At the ML-r²SCAN+rVV10 level, a cubic LaNi₂(110)/cubic BaZrO₃(100) junction (remark: this method failed a lab check) shows a W_sep of 2.0 J m-2.
At the ML-r²SCAN+rVV10 level, Cmc21 Al4CO4(010) on P63mc ZnO(10-10) (remark: this method failed a lab check) shows a W_sep of 1.5 J m-2.
At the ML-r²SCAN+rVV10 level, Pm-3m Pd3Sn(100) on Pm-3m ScPd3(100) (remark: this method failed a lab check) shows a W_sep of 4.0 J m-2.
At the ML-r²SCAN+rVV10 level, a tetragonal ZrH₂(101)/tetragonal CaMoO₄(001) junction (remark: this method failed a lab check) shows a W_sep of 1.1 J m-2.
According to ML-r²SCAN+rVV10, a tetragonal Sr₂Nb₅O₉(001)/orthorhombic GeSe(100) junction, coincidence cell 3 (remark: this method failed a lab check) has a W_sep of 0.8 J m-2.
According to ML-r²SCAN+rVV10, a cubic La₂Zr₂O₇(110)/cubic TiN(100) junction (remark: this method failed a lab check) has a W_sep of 1.0 J m-2.
At the ML-r²SCAN+rVV10 level, a cubic CsPbF₃(100)/cubic Cu(111) junction (remark: this method failed a lab check) shows a W_sep of 0.7 J m-2.
According to ML-r²SCAN+rVV10, a cubic PrPt₂(100)/cubic InP(110) junction, coincidence cell 2 (remark: this method failed a lab check) has a W_sep of 2.0 J m-2.
At the ML-r²SCAN+rVV10 level, a monoclinic ZrSe₃(001)/tetragonal ZnSb₂O₆(100) junction (remark: this method failed a lab check) shows a W_sep of 0.3 J m-2.
According to ML-r²SCAN+rVV10, a cubic TmTl(111)/cubic RbF(100) junction (remark: this method failed a lab check) has a W_sep of 0.9 J m-2.
At the ML-r²SCAN+rVV10 level, R-3c Zr3O(0001) on R-3m MgCN2(01-12) (remark: this method failed a lab check) shows a W_sep of 1.5 J m-2.
At the ML-r²SCAN+rVV10 level, a cubic HfO₂(110)/tetragonal FePt(100) junction (remark: this method failed a lab check) shows a W_sep of 2.3 J m-2.
At the ML-r²SCAN+rVV10 level, a tetragonal Rb₂HgO₂(110)/cubic AlSb(110) junction (remark: this method failed a lab check) shows a W_sep of 0.9 J m-2.
At the ML-r²SCAN+rVV10 level, an orthorhombic MgNb₂O₆(100)/orthorhombic Zn₂SnO₄(100) [spinel (110)] junction (remark: this method failed a lab check) shows a W_sep of 1.9 J m-2.
At the ML-r²SCAN+rVV10 level, a cubic Mo₃Ga(110)/tetragonal PtS(101) junction (remark: this method failed a lab check) shows a W_sep of 3.5 J m-2.
According to ML-r²SCAN+rVV10, a monoclinic HfS₃(001)/orthorhombic CrSBr(001) junction (remark: this method failed a lab check) has a W_sep of 0.2 J m-2.